Machine-learning estimates, not calculations

- AlAs, -2 state of O_As with a neighbouring V_As, zinc-blende: ML-predicted r2SCAN migration energy 3.07 eV
- Y2O3, Ge_i^-2, bixbyite: estimated r2SCAN hopping barrier for long-range diffusion 1.32 eV
- SiC [F-43m], N migration by the vacancy mechanism, 3C, on Si's site, paired with a vacancy of Si, charge -1: ML-HSE06 migration enthalpy 6.57 eV
- hafnon, HfSiO4, Ag on interstitial sites in the +2 charge state: surrogate r2SCAN rate-limiting migration barrier 0.29 eV
- wurtzite ZnO [P63mc], interstitial vanadium diffusion, charge state 0: ML-estimated DFT-r2SCAN migration barrier 1.04 eV
- bixbyite Sc2O3, Co_i [+1]: ML-predicted r2SCAN kinetic barrier to long-range diffusion 1.3 eV
- GaSb [F-43m], Mn_Ga with a neighbouring V_Ga with charge -2, zinc-blende: ML-estimated r2SCAN hopping barrier for long-range diffusion 1.61 eV
- Al2O3 [R-3c], Br_O with a neighbouring V_O with charge +3, corundum: ML-predicted HSE06 energy barrier for diffusion (excluding formation) 2.52 eV
- SiO2, vacancy-assisted As on O sites (with V_O), q = +1, α-quartz: ML-r2SCAN diffusion barrier 3.93 eV
- TiO2 [P42/mnm], Ru(i) [+3], rutile: surrogate r2SCAN diffusion barrier 2 eV
- GaP [F-43m], Nb migration by the vacancy mechanism, zinc-blende, on Ga's site, paired with a vacancy of Ga, charge -1: estimated r2SCAN migration barrier 2.17 eV
- BAs [F-43m], +2 state of Ca on B moving with a neighbouring V_B, zinc-blende: ML-predicted HSE06 migration barrier 3.68 eV
- ZnSe, Ru atom at an interstitial site [0], zinc-blende: ML-r2SCAN migration energy 0.83 eV
- bulk hexagonal BN, Ge on interstitial sites [+1]: ML-estimated r2SCAN migration barrier 0.29 eV
- germanium, C(i) in the -2 charge state: ML-predicted HSE06 rate-limiting migration barrier 0.73 eV
- C [Fd-3m], interstitial Ti diffusion, diamond-cubic, charge +2: ML-estimated r2SCAN migration energy 1.96 eV
- GaAs [F-43m], fluorine hopping via vacancies, zinc-blende, on As's site, paired with a vacancy of As, charge -1: ML-predicted r2SCAN migration barrier 2.55 eV
- TaC [Fm-3m], Te_C–V_C complex, rock-salt: ML-estimated r2SCAN migration barrier 4.5 eV
- Si, W_Si–V_Si pair in the 0 charge state, diamond-cubic: ML-predicted r2SCAN migration enthalpy 2.28 eV
- ZnTe [F-43m], -1 state of the Ta_Zn-V_Zn pair, zinc-blende: ML-predicted r2SCAN migration energy 1.53 eV
- tetragonal SrTiO3, +1 state of mobile interstitial Ni: ML-estimated HSE06 migration barrier 1.67 eV
- TiSi2 [Fddd], Sn substituting Si and migrating via a Si vacancy, C54: ML-predicted r2SCAN diffusion barrier 1.13 eV
- ZnS [F-43m], migration of interstitial fluorine, zinc-blende, charge -1: ML-r2SCAN kinetic barrier to long-range diffusion 1.16 eV
- CaF2 [Fm-3m], Br migration by the vacancy mechanism, fluorite-type, on F's site, paired with a vacancy of F, charge +3: surrogate HSE06 migration barrier 1.98 eV